Learned estimates of DFT results (not simulated directly).

[ML-HSE06 + SOC] Al₀.₅₆₂₅Ga₀.₄₃₇₅As₀.₆₈₇₅P₀.₃₁₂₅/In₀.₁₂₅Al₀.₈₇₅As heterostructure, pseudomorphic on InP(001) (remark: this method failed a lab check): valence band offset (Al₀.₅₆₂₅Ga₀.₄₃₇₅As₀.₆₈₇₅P₀.₃₁₂₅ relative to In₀.₁₂₅Al₀.₈₇₅As) = 0.17 eV
[ML-HSE06 + SOC] AlAs/GaAs₀.₁₂₅P₀.₈₇₅ heterostructure, pseudomorphic on In₀.₈₇₅Al₀.₁₂₅P(001) (remark: this method failed a lab check): valence band offset (AlAs relative to GaAs₀.₁₂₅P₀.₈₇₅) = -0.39 eV
[ML-HSE06 + SOC] CdTe/Cd0.875Mg0.125Se0.1875Te0.8125 on CdTe(110) (remark: this method failed a lab check): valence band offset (CdTe relative to Cd₀.₈₇₅Mg₀.₁₂₅Se₀.₁₈₇₅Te₀.₈₁₂₅) = 0.13 eV
[ML-HSE06 + SOC] In₀.₀₆₂₅Ga₀.₉₃₇₅As₀.₆₂₅P₀.₃₇₅/GaAs₀.₇₅P₀.₂₅ heterostructure, pseudomorphic on GaAs(001) (remark: this method failed a lab check): valence band offset (In₀.₀₆₂₅Ga₀.₉₃₇₅As₀.₆₂₅P₀.₃₇₅ relative to GaAs₀.₇₅P₀.₂₅) = -0.05 eV
[ML-HSE06 + SOC] GaAs0.3125Sb0.6875/InP0.375Sb0.625 on AlAs0.25Sb0.75(001) (remark: this method failed a lab check): valence band offset (GaAs₀.₃₁₂₅Sb₀.₆₈₇₅ relative to InP₀.₃₇₅Sb₀.₆₂₅) = -0.06 eV
[ML-HSE06 + SOC] ZnSe₀.₆₈₇₅Te₀.₃₁₂₅/Ge heterostructure, pseudomorphic on Si₀.₅Ge₀.₅(110) (remark: this method failed a lab check): valence band offset (ZnSe₀.₆₈₇₅Te₀.₃₁₂₅ relative to Ge) = -1.00 eV
[ML-HSE06 + SOC] In₀.₃₇₅Al₀.₃₁₂₅Ga₀.₃₁₂₅P/Al₀.₆₂₅Ga₀.₃₇₅As heterostructure, pseudomorphic on Si₀.₅₆₂₅Ge₀.₄₃₇₅(110) (remark: this method failed a lab check): valence band offset (In₀.₃₇₅Al₀.₃₁₂₅Ga₀.₃₁₂₅P relative to Al₀.₆₂₅Ga₀.₃₇₅As) = -0.35 eV
[ML-HSE06 + SOC] AlSb/In₀.₅Al₀.₅As₀.₉₃₇₅Sb₀.₀₆₂₅ heterostructure, pseudomorphic on InP(001) (remark: this method failed a lab check): valence band offset (AlSb relative to In₀.₅Al₀.₅As₀.₉₃₇₅Sb₀.₀₆₂₅) = 0.64 eV
[ML-HSE06 + SOC] AlAs₀.₈₁₂₅P₀.₁₈₇₅/In₀.₁₂₅Al₀.₁₂₅Ga₀.₇₅As₀.₈₁₂₅Sb₀.₁₈₇₅ heterostructure, pseudomorphic on Ge(110) (remark: this method failed a lab check): valence band offset (AlAs₀.₈₁₂₅P₀.₁₈₇₅ relative to In₀.₁₂₅Al₀.₁₂₅Ga₀.₇₅As₀.₈₁₂₅Sb₀.₁₈₇₅) = -0.98 eV
[ML-HSE06 + SOC] Al₀.₁₂₅Ga₀.₈₇₅As/CdTe heterostructure, pseudomorphic on GaAs(001) (remark: this method failed a lab check): valence band offset (Al₀.₁₂₅Ga₀.₈₇₅As relative to CdTe) = -0.59 eV
[ML-HSE06 + SOC] In₀.₁₈₇₅Al₀.₁₂₅Ga₀.₆₈₇₅As₀.₈₇₅Sb₀.₁₂₅/In₀.₁₂₅Al₀.₈₇₅As₀.₀₆₂₅P₀.₉₃₇₅ heterostructure, pseudomorphic on GaAs(001) (remark: this method failed a lab check): valence band offset (In₀.₁₈₇₅Al₀.₁₂₅Ga₀.₆₈₇₅As₀.₈₇₅Sb₀.₁₂₅ relative to In₀.₁₂₅Al₀.₈₇₅As₀.₀₆₂₅P₀.₉₃₇₅) = 1.06 eV
[ML-HSE06 + SOC] In0.8125Al0.1875As/MgS0.625Se0.125Te0.25 on In0.5Ga0.5As(001) (remark: this method failed a lab check): valence band offset (In₀.₈₁₂₅Al₀.₁₈₇₅As relative to MgS₀.₆₂₅Se₀.₁₂₅Te₀.₂₅) = 1.23 eV